Calculated results with some random noise added

Crystal  Space group  System  Theory  Remark  Depth of the +4/+3 level below the CBM [eV]
polar orthorhombic HfO2  Pca21  one N atom in place of a host O atom next to one N atom in place of a host O atom  approximate HSE06  N_O–N_O(+4) may not be converged  4.91